Machine-learning estimates, not calculations

compound; space group; case; method; remark; result
h-BN; P63/mmc; C on N's site next to Mg on B's site; ML-HSE06 hybrid DFT; -; E_b (energy released on pairing) for neutral defects 1.25 eV
HfSiO4; I41/amd; N migration by the vacancy mechanism, zircon-type, on O's site, paired with a vacancy of O, charge 0; ML-r2SCAN meta-GGA; -; migration barrier 3.16 eV
2H-MoS2; P6_3/mmc, no. 194; complex of the H interstitial and substitutional La on the Mo site; ML-predicted HSE06 hybrid DFT; -; E_b (energy released on pairing) for La_Mo^{-} + H_i^{+} → (La_Mo–H_i)^{0} 0.89 eV
GaN; -; complex of substitutional Si on the N site and substitutional In on the Ga site; surrogate HSE06 hybrid DFT; shallow levels aren't counted; (0/-) CTL above the VBM 1.55 eV
m-HfO2; -; complex of substitutional Mn on the Hf site and substitutional Ca on the Hf site; ML-HSE06 hybrid DFT; -; E_b (energy released on pairing) for Ca_Hf^{2-} + Mn_Hf^{+} → (Ca_Hf–Mn_Hf)^{-} 0.85 eV
Al2O3; R-3c; W migration by the vacancy mechanism, corundum, on Al's site, paired with a vacancy of Al, charge -2; ML-estimated HSE06 hybrid DFT; -; migration barrier 2.96 eV
3C-SiC; F-43m; N on C's site next to interstitial Cr; ML-estimated HSE06 hybrid DFT; -; E_b (energy released on pairing) for neutral defects 0.46 eV
monoclinic Ga2O3; -; complex of the K interstitial and substitutional In on the Ga site; ML-HSE06 hybrid DFT; -; E_b (energy released on pairing) for E_F = E_v + E_g/2 0.06 eV
InGaZnO4; P2/m; interstitial Mn next to interstitial Na, an ordered alloy; estimated HSE06 hybrid DFT; shallow levels aren't counted; (4+/3+) CTL above the VBM 0.66 eV
diamond cubic Si; Fd-3m; F on Si's site next to In on Si's site; surrogate HSE06 hybrid DFT; shallow levels aren't counted; (+/0) CTL above the VBM 0.66 eV
cubic ZnS; -; complex of substitutional Ti on the Zn site and substitutional Ba on the Zn site; ML-estimated HSE06 hybrid DFT; -; E_b (energy released on pairing) for Ba_Zn^{0} + Ti_Zn^{0} → (Ba_Zn–Ti_Zn)^{0} 0.17 eV
low quartz (SiO2); -; complex of the Li interstitial and the Cr interstitial; ML-estimated HSE06 hybrid DFT; shallow levels aren't counted; (+/0) CTL above the VBM 5.73 eV
baddeleyite (ZrO2); -; complex of substitutional Lu on the Zr site and substitutional Ca on the Zr site; estimated HSE06 hybrid DFT; -; E_b (energy released on pairing) for E_F = E_v + E_g/2 -0.31 eV
argutite (GeO2); -; complex of substitutional W on the Ge site and substitutional Fe on the Ge site; estimated HSE06 hybrid DFT; -; E_b (energy released on pairing) for p-type limit, E_F = E_v -0.56 eV
Ge; -; Ta diffusing interstitially, charge state 0; surrogate r2SCAN meta-GGA; -; migration barrier 1.85 eV